Within ML-r2SCAN+rVV10, SrInBi in P4/nmm is found to have a density of 6.6 g/cm³. ordered LaAl2.5Ga0.5 in I4mm was studied in ML-DFT-r2SCAN, where its interband ε2 (1.5 eV) equals 36.